Surrogate-model predictions

surrogate r²SCAN+rVV10 gives Fm-3m Cs2PbCl6(111) on P63/mmc GaSe(0001) a work of separation of 0.24 J/m².
surrogate r²SCAN+rVV10 predicts that 3C-Ag(111) grown on antifluorite K2S(111) (remark: this method failed a lab check: work of separation) has a work of separation of 0.36 J/m².
surrogate r²SCAN+rVV10 predicts that cubic HfRu(100) grown on cubic YPt3(100) has a work of separation of 5.95 J/m².
surrogate r²SCAN+rVV10 gives hexagonal Ru(10-10) grown on orthorhombic Cr3C2(101) a work of separation of 5.51 J/m².
surrogate r²SCAN+rVV10 gives Na(110) on Ga2O3(010) (β-gallia structure) (remark: this method failed a lab check: a work of adhesion's change between two substrates) a work of separation of 1.93 J/m².
surrogate r²SCAN+rVV10 predicts that tetragonal Sn(100) grown on hexagonal Hf(10-10) has a work of separation of 2.82 J/m².
surrogate r²SCAN+rVV10 predicts that rock-salt ThGe(100) grown on orthorhombic PdP2O6(010) (remark: this method failed a lab check: work of separation) has a work of separation of 1.4 J/m².
surrogate r²SCAN+rVV10 predicts that cubic ThN(100) grown on cubic PbS(100) (remark: this method failed a lab check: work of separation) has a work of separation of 1.38 J/m².
surrogate r²SCAN+rVV10 gives Cu3Au(111) on Al-ended Ti3AlC2(0001) (312 MAX structure) (remark: this method has passed no lab check, and failed one on pairs that react) a work of separation of 3.09 J/m².
surrogate r²SCAN+rVV10 predicts that L12 ScRh3(111) grown on orthorhombic Pd3Te2(010) has a work of separation of 2.73 J/m².
surrogate r²SCAN+rVV10 predicts that cubic CeO2(111) grown on rhombohedral Ba3Nb2O8(0001) has a work of separation of 0.45 J/m².
surrogate r²SCAN+rVV10 gives trigonal Ti2O(01-11) grown on orthorhombic KO(111) (remark: this method failed a lab check: work of separation) a work of separation of 0.35 J/m².